Surrogate-model predictions

When Aem2 Bi2TeO5(100) on R-3m Cs2O(10-14) is calculated with estimated r2SCAN+rVV10, the work per unit area to separate the interface into two free surfaces is 0.41 J m⁻².

When Tl(0001) deposited on Si3N4(10−10) (α-silicon nitride structure) is calculated with estimated r2SCAN+rVV10 (remark: this method failed its lab check), the reversible work per unit area to separate the interface into two free surfaces is 1.08 J m⁻².

When monoclinic Ni3Sn4(20-1)/hexagonal Nb4AlC3(0001) is calculated with estimated r2SCAN+rVV10, the work per unit area to separate the interface into two free surfaces is 3.57 J m⁻².

When rhombohedral NiS(02-21)/orthorhombic Ca2SnO4(010) is calculated with estimated r2SCAN+rVV10 (remark: this method failed a lab check: work of separation), the work per unit area to separate the interface into two free surfaces is 0.89 J m⁻².

We ran estimated r2SCAN+rVV10 on cubic ScAl3(100)/cubic KCl(100) (remark: this method failed a lab check: work of separation) and found that its work per unit area to separate the interface into two free surfaces is 0.24 J m⁻².

We ran estimated r2SCAN+rVV10 on Cd(0001) on SrMoO4(112) (scheelite structure) (remark: this method failed a lab check: a work of adhesion's change between two substrates) and found that its reversible work per unit area to separate the interface into two free surfaces is 0.42 J m⁻².

We ran estimated r2SCAN+rVV10 on wurtzite-kesterite Ag2ZnSiS4(010)/tetragonal PbTiO3(100) and found that its work per unit area to separate the interface into two free surfaces is 0.55 J m⁻².

When trigonal CaMg2N2(0001)/trigonal Mg3Nb6O11(0001) is calculated with estimated r2SCAN+rVV10, the work per unit area to separate the interface into two free surfaces is 1.41 J m⁻².

We ran estimated r2SCAN+rVV10 on orthorhombic SrSn(001)/monoclinic Cu2SiSe3(010) (remark: this method failed a lab check: work of separation) and found that its work per unit area to separate the interface into two free surfaces is 0.98 J m⁻².

We ran estimated r2SCAN+rVV10 on tetragonal Hf2Ge(211)/tetragonal TiAl3(001) and found that its work per unit area to separate the interface into two free surfaces is 3.33 J m⁻².

We ran estimated r2SCAN+rVV10 on Pm-3m FeCo(110) on I4/mcm Co2B(110) and found that its work per unit area to separate the interface into two free surfaces is 4.47 J m⁻².

When rhombohedral Ga2O3(01-12)/cubic Cs2PtCl6(100) is calculated with estimated r2SCAN+rVV10, the work per unit area to separate the interface into two free surfaces is 0.26 J m⁻².

When CsCl-type VTc(110)/orthorhombic Mo2C(010) is calculated with estimated r2SCAN+rVV10, the work per unit area to separate the interface into two free surfaces is 5.05 J m⁻².

We ran estimated r2SCAN+rVV10 on body-centered cubic Nb(110)/hexagonal Cr2AlC(10-10) and found that its work per unit area to separate the interface into two free surfaces is 3.46 J m⁻².

When CrB-type NiB(010)/body-centered cubic W(110) is calculated with estimated r2SCAN+rVV10, the work per unit area to separate the interface into two free surfaces is 4.5 J m⁻².

When tetragonal CdAs2(100)/orthorhombic Sr2Ge(010) is calculated with estimated r2SCAN+rVV10, the work per unit area to separate the interface into two free surfaces is 1.51 J m⁻².

When face-centered cubic Au(111)/tetragonal Pd4S(001) is calculated with estimated r2SCAN+rVV10, the work per unit area to separate the interface into two free surfaces is 2.83 J m⁻².

When hexagonal Cr2AlC(0001)/tetragonal BaWO4(101) is calculated with estimated r2SCAN+rVV10 (remark: this method failed a lab check: work of separation), the work per unit area to separate the interface into two free surfaces is 0.68 J m⁻².

When cubic LaZn(100)/hexagonal Y5Ge3(10-10) is calculated with estimated r2SCAN+rVV10, the work per unit area to separate the interface into two free surfaces is 2.17 J m⁻².

When hexagonal Pt2B(10-10)/layered hexagonal MgMoN2(10-10) is calculated with estimated r2SCAN+rVV10 (remark: this method failed a lab check: work of separation), the work per unit area to separate the interface into two free surfaces is 2.5 J m⁻².

We ran estimated r2SCAN+rVV10 on P6/mmm HfB2(11-20) on Pnma SrZnO2(100) (remark: this method failed a lab check: work of separation) and found that its work per unit area to separate the interface into two free surfaces is 2.66 J m⁻².

When P-6m2 MoP(10-11) on I-42d AgGaSe2(103) is calculated with estimated r2SCAN+rVV10 (remark: this method failed a lab check: work of separation), the work per unit area to separate the interface into two free surfaces is 1.64 J m⁻².

When cubic FeNi3(111)/trigonal CaMg2Bi2(0001) is calculated with estimated r2SCAN+rVV10 (remark: this method failed a lab check: work of separation), the work per unit area to separate the interface into two free surfaces is 1.77 J m⁻².

We ran estimated r2SCAN+rVV10 on face-centered cubic Al(111)/cubic ZrO2(111) (remark: this method failed a lab check: work of separation) and found that its work per unit area to separate the interface into two free surfaces is 1.03 J m⁻².

We ran estimated r2SCAN+rVV10 on orthorhombic AuSn4(001)/cubic CeO2(111) (remark: this method failed a lab check: work of separation) and found that its work per unit area to separate the interface into two free surfaces is 0.92 J m⁻².

We ran estimated r2SCAN+rVV10 on face-centered cubic Rh(110)/cubic ScNiSb(110) (remark: this method failed a lab check: work of separation) and found that its work per unit area to separate the interface into two free surfaces is 3.44 J m⁻².

We ran estimated r2SCAN+rVV10 on Fm-3m Ca(110) on Fm-3m CsF(100) (remark: this method failed a lab check: work of separation) and found that its work per unit area to separate the interface into two free surfaces is 0.47 J m⁻².

When cubic BP(110)/orthorhombic Sr2Nb2O7(010) is calculated with estimated r2SCAN+rVV10, the work per unit area to separate the interface into two free surfaces is 0.44 J m⁻².

We ran estimated r2SCAN+rVV10 on tetragonal FePt(100)/trigonal Ti2O(10-10) and found that its work per unit area to separate the interface into two free surfaces is 5.18 J m⁻².

When hexagonal SrCuAs(0001)/hexagonal ZnS(10-10) is calculated with estimated r2SCAN+rVV10, the work per unit area to separate the interface into two free surfaces is 0.78 J m⁻².

When orthorhombic BiNbO4(100)/tetragonal Zr3GeO8(101) is calculated with estimated r2SCAN+rVV10, the work per unit area to separate the interface into two free surfaces is 1.92 J m⁻².

When cubic SrHg(110)/fluorite-type PtIn2(110) is calculated with estimated r2SCAN+rVV10, the work per unit area to separate the interface into two free surfaces is 1.65 J m⁻².